Rough figures, taken from calculations and perturbed at random.

The entry for Mg in place of Ge or Si at the interface of Si0.5Ge0.5 on Si(111) (1.95×10¹⁴ per cm²) (remark: the alloy is an ordered stand-in) records the approximate DFT-r2SCAN E_rel (Ge site, Si0.5Ge0.5 atomic layer 2, main interface site = 0) as 0.04 eV.
The approximate DFT-HSE06 functional places the E_rel (N site, GaN atomic layer 2, main interface site = 0) for P in place of N at the interface of Al0.25Ga0.75N on GaN(0001) (2.85×10¹⁴ per cm²) at 0.00 eV.
The entry for Mg in place of Ge or Si at the interface of Si0.75Ge0.25 on Si(001) (1.69×10¹⁴ per cm²) (remark: the alloy is an ordered stand-in) records the approximate DFT-r2SCAN E_rel (Ge site, Si0.75Ge0.25 atomic layer 2, main interface site = 0) as about 0.1 eV.
Method: approximate DFT-r2SCAN; property: energy for Al-site substitution in the Al0.25Ga0.75As interior with respect to the main interfacial site; structure: the B-for-Al or B-for-Ga substitution at the heterointerface of Al0.25Ga0.75As on (001)-oriented GaAs (1.56×10¹⁴ atoms/cm²); value: about -0.02 eV.
System: Se in place of As at the interface of Al0.25Ga0.75As on GaAs(001) (1.56×10¹⁴ per cm²); functional: approximate DFT-HSE06; energy for As-site substitution in the Al0.25Ga0.75As interior with respect to the main interfacial site: -0.01 eV.
What does approximate DFT-r2SCAN give for the relative energy when substituting for Si in the bulk-like region of Si (main interface site = 0) of Be in place of Ge or Si at the interface of Si0.5Ge0.5 on Si(110) (1.19×10¹⁴ per cm²) (remark: the alloy is an ordered stand-in)? 0.6 eV.
The approximate DFT-HSE06 data give the interstitial site energy at the interface, referenced to the main interface site for F as an interstitial at the interface of Si0.5Ge0.5 on Ge(001) (1.55×10¹⁴ per cm²) (remark: the alloy is an ordered stand-in) as 0.0 eV.
Density functional theory with approximate DFT-r2SCAN puts the energy to move the impurity from the main interface site to the N site in the fourth atomic layer of GaN for Se in place of N at the interface of In0.25Ga0.75N on GaN(0001) (2.85×10¹⁴ per cm²) at about 0.4 eV.
For reference, the approximate DFT-HSE06 relative energy (Ge site in the 2nd Ge atomic layer vs. main interface site) for Zn substituting for Ge or Si at the Ge/Si(111) heterointerface (1.95×10¹⁴ atoms/cm²) is 0.04 eV.
What does approximate DFT-r2SCAN give for the dopant energy when replacing gallium in the seventh atomic layer on the GaAs side, referenced to the principal interface site of the Zn-for-Al or Zn-for-Ga substitution at the heterointerface of Al0.25Ga0.75As on (001)-oriented GaAs (1.56×10¹⁴ atoms/cm²)? -0.1 eV.
The energy for Si-site substitution in the Si0.25Ge0.75 interior with respect to the main interfacial site obtained with approximate DFT-r2SCAN for the Ge/Si0.25Ge0.75(001) heterojunction with an interfacial Ge or Si atom replaced by Ga (1.59×10¹⁴ atoms/cm²) (remark: the alloy is an ordered stand-in) is about 0.10 eV.
Result for C replacing As at the interface between Al0.25Ga0.75As and the GaAs(001) substrate (1.56×10¹⁴ atoms/cm²), approximate DFT-r2SCAN level, E_rel (As site, GaAs atomic layer 2, main interface site = 0): 0.20 eV.
The table lists the approximate DFT-r2SCAN energy with respect to the main interfacial site when replacing Si in the first atomic layer of silicon for GaP on Si(001) with Tl incorporated on Si sites at the interface (1.69×10¹⁴ atoms/cm²) as about 0.0 eV.
The approximate DFT-HSE06 value of the interstitial energy in the silicon interior with respect to the main interface site for F as an interstitial at the interface of Si0.5Ge0.5 on Si(110) (1.19×10¹⁴ per cm²) (remark: the alloy is an ordered stand-in) is 0.04 eV.
The approximate DFT-r2SCAN result for the interstitial energy in the silicon interior with respect to the main interface site of N in place of Ge or Si at the interface of Si0.75Ge0.25 on Si(110) (1.19×10¹⁴ per cm²) (remark: another sort of site lies lower; the alloy is an ordered stand-in) is -0.10 eV.
If approximate DFT-r2SCAN is used for the Se-for-As or Se-for-P substitution at the heterointerface of In0.5Ga0.5P on (001)-oriented GaAs (1.56×10¹⁴ atoms/cm²), the resulting energy for As-site substitution in the GaAs interior with respect to the main interfacial site is 0.1 eV.
Question: For Se replacing As at the interface between In0.25Ga0.75As and the GaAs(001) substrate (1.56×10¹⁴ atoms/cm²), what is the energy for As-site substitution in the In0.25Ga0.75As interior with respect to the main interfacial site in approximate DFT-r2SCAN? Answer: 0.0 eV.
